Predictions of a model fitted to DFT (not simulated directly):

compound & symmetry & functional & hole mass [m_e] \\
\hline
Ba6SbAs2P & P21/c & ML-r2SCAN+rVV10 & 2.96 \\
Rb$_{12}$U$_{3}$Se$_{4}$S$_{9}$ & No. 70 & ML-r2SCAN+rVV10 & 15.4 \\
TmNb$_{3}$MoS$_{8}$ & No. 194 & ML-r2SCAN meta-GGA & 0.79 \\
C$_{10}$H$_{11}$AuIN$_{3}$ & No. 2 & ML-r2SCAN+rVV10 & 3.8 \\